A fitted model's guesses:

- aluminum metaborate (AlB₃O₆) (space group #62): ML-r²SCAN electron effective mass 0.69 electron masses
- Sb2O2S (space group Pnma), carriers: electrons: ML-HSE06 with spin-orbit coupling where it matters electron effective mass 0.50 electron masses
- SrMn(PO₄)(OH) (space group #2): ML-r2SCAN+U electron effective mass 0.48 electron masses
- CsLiTiS₃ (space group #63): ML-r²SCAN electron effective mass 0.95 electron masses
- K₂NaRhCl₆ (space group #164): ML-r2SCAN+rVV10 electron effective mass 1.60 electron masses
- yttrium niobate (YNbO₄) (space group #141): ML-HSE06 with spin-orbit coupling where it matters, over all directions electron effective mass 0.91 electron masses
- CsIn(SO₄)₂ (space group #141): ML-r²SCAN electron effective mass 0.59 electron masses
- K₂LiGdH₆ (space group #225): ML-r2SCAN+rVV10 electron effective mass 1.01 electron masses